Surrogate-model predictions

Crystal  Theory  Remark  Work of separation [J/m²]
Hf3Al3C5(0001) [P63/mmc] covered by Ti3AlN(111) [Pm-3m]  surrogate r²SCAN+rVV10  -  3.2
Fm-3m PtSn2(110) on Fm-3m Pb(100)  surrogate r²SCAN+rVV10  -  1.01
molybdenum(100) [Im-3m] covered by Ir3Si(101) [I4/mcm]  surrogate r²SCAN+rVV10  -  5.23
gold(111) [Fm-3m] covered by LaCu2(10-10) [P6/mmm]  surrogate r²SCAN+rVV10  -  2.72
BaAg5(0001) [P6/mmm] covered by SrTl(110) [Pm-3m]  surrogate r²SCAN+rVV10  -  1.55
barium molybdate (101) [I41/a] covered by niobium diantimonide (001) [C2/m]  surrogate r²SCAN+rVV10  this method failed a lab check: work of separation  1.23
TaNi3(100) [Pmmn] covered by MgAu(100) [Pm-3m]  surrogate r²SCAN+rVV10  -  2.99
germanium(111) [Fd-3m] covered by KYS2(0001) [R-3m]  surrogate r²SCAN+rVV10  -  0.32